ML-DFT (r2SCAN) gives CrAg4Fe2 (P-6) a D(E_F) of 0.448 per eV per atom.

ML-r²SCAN+rVV10 gives Pd8Ge (I4/mmm) a lowest unscreened intraband plasma energy over electric-field directions of 5.03 eV.